Learned estimates of DFT results for real and hypothetical materials (not calculations).

crystal	space group	system	functional	remark	formation energy for E$_{F}$ in the middle of the band gap [eV]
LiGaSnSe$_{4}$	I$\bar{4}$, no. 82	substitutional C impurity at the Se site (CSe), in the growth that favours it most	ML-r²SCAN with HSE06 band edges	further charges may be stable	4.23